# Neural-network predictions for known or invented materials

CoInVS3 in P21/m
functional: ML-HSE06
predicted band gap: 0.85 eV